1. MnO₁₆Rh₈Zn₃ (No. 115): ML-r2SCAN+U highest zone-centre LO frequency 639 1/cm
2. Ba2Ni(AlO3)2 (C2/m): ML-r2SCAN+U highest zone-centre LO frequency 883 1/cm
3. Br₃Sc (No. 148): ML-r2SCAN+rVV10 highest zone-centre LO frequency 319 1/cm
4. C₂CuLi₂O₆ (No. 14): ML-r²SCAN highest zone-centre LO frequency 1607 1/cm
5. olivine GeMg₂O₄: ML-r²SCAN highest zone-centre LO frequency 866 1/cm
6. C₃CsO₉Sb (No. 227): ML-r²SCAN highest zone-centre LO frequency 1691 1/cm
7. CdK₆O₈Si₂ (No. 2): ML-r²SCAN highest zone-centre LO frequency 977 1/cm
8. AsInS₂Se₂ (No. 15): ML-r2SCAN+rVV10 highest zone-centre LO frequency 404 1/cm
9. ordered Mg₀.₅Hg₀.₅S (No. 160): ML-r2SCAN+rVV10 highest zone-centre LO frequency 377 1/cm
10. InO₈Rb₄Y₃ (No. 166): ML-r²SCAN highest zone-centre LO frequency 530 1/cm
11. CaOSrTe (No. 129): ML-r2SCAN+rVV10 highest zone-centre LO frequency 478 1/cm
12. LaMg2NbN4 (Pmn21): ML-r²SCAN highest zone-centre LO frequency 831 1/cm
13. F₈Mo₂W (No. 2): ML-r2SCAN+U highest zone-centre LO frequency 600 1/cm
14. Na2ZrGe2O7 (P-1): ML-r²SCAN highest zone-centre LO frequency 924 1/cm
15. KS₂Tb (No. 166): ML-r2SCAN+rVV10 highest zone-centre LO frequency 303 1/cm
16. Sr2Ca3In3Co2F25 (C2/c): ML-r²SCAN highest zone-centre LO frequency 595 1/cm